SrCaO2 (strontium calcium oxide) (R-3m) was studied in ML-r²SCAN and r²SCAN+rVV10, where its ionic permittivity equals 11.6.
Within ML-r²SCAN+U and HSE06, Sr2Nb3Co3Sn2O16 (Pm) is found to have an ionic permittivity of 30.4.
Ba3Ta2MnO9 (barium tantalum manganese oxide) (P-3m1) was studied in ML-r²SCAN+U and HSE06, where its ionic permittivity equals 35.9.
PS3Tl (P21/c) was studied in ML-r2SCAN, where its ionic permittivity equals 12.6.